Surrogate-model predictions

3C-SiC, W$_{\mathrm{i}}$ migration, q=+3 by ML-r2SCAN => migration barrier 2.29 eV
In1 P1, nearest-neighbor F$_{\mathrm{P}}$–S$_{\mathrm{P}}$ pair by ML-HSE06 => binding energy for E$_F$ = E$_v$ + E$_g$/2 (positive = bound) -0.12 eV
Si, complex formed by the vanadium interstitial and the vanadium interstitial by ML-predicted HSE06 (remark: shallow levels aren't counted) => (1+/0) defect level above the top of the valence band 0.73 eV
bixbyite In2O3 [Ia-3], P on In's site next to Ta on In's site by surrogate HSE06 (remark: shallow levels aren't counted) => (4+/2+) defect level below the bottom of the conduction band 0.66 eV